formula & space group & case & theory & remark & result \\
\hline
amorphous Si35W33Ta21Cu11 oxide & - & - & ML-r2SCAN with HSE06's shift & a learned potential made the glass; this method failed a lab check & estimated optical band gap E_g from the Tauc plot 4.24 eV \\
bcc molybdenum & - & Se in dilute solid solution & ML-r²SCAN & - & impurity solution energy relative to its pure element 1.50 eV \\
(10-10) Cu3In surface & P63/mmc, hexagonal & - & an ML model of the study of adsorption in HSE06 (starting from r2SCAN's structures) & - & CO adsorption energy (HSE06) -0.62 eV \\
Dy2Se2S & Pnma, orthorhombic & - & ML-HSE & 4f levels left out & estimated band gap 1.09 eV \\
Rb3AuGa4 & Pmmn & at 300 K & ML-r²SCAN & - & lattice thermal conductivity κ_l in the absence of isotopic disorder 0.57 W/mK \\
CuGaS2 (copper thiogallate) & I-42d, tetragonal & Va_S center & ML-r2SCAN with HSE06 band edges & further charges may be stable & (0/-1) charge transition level above the VBM 1.69 eV \\
KTaO3/BaSn0.5Ge0.5O3 heterostructure (substrate: K0.5Na0.5NbO3(001)) & - & - & an ML model of a dielectric-dependent hybrid + spin-orbit coupling & this method failed a lab check & valence band offset (KTaO3 relative to BaSn0.5Ge0.5O3) -0.21 eV \\
(112) Fe3Co4Al surface & P4/mmm, tetragonal & - & ML-RPBE & - & nitrogen adsorption energy calculated with the RPBE functional -0.44 eV \\
FeGe4P4 & P1, triclinic & - & ML-GW (G0W0@r2SCAN) & - & estimated band gap 1.25 eV \\
Cs2C2O4 & P21/c & I on O's site, in the growth that favours it most & ML-r2SCAN with HSE06 band edges & further charges may be stable & defect formation energy at mid-gap 2.95 eV \\
Ag2GaBO4 & Pmn21, orthorhombic & - & ML-r²SCAN & - & estimated band gap 0.84 eV \\
MnGeWO6 & P-31c & - & ML-r2SCAN+U & without LO-TO splitting & top zone-centre optical mode 800 cm⁻¹ \\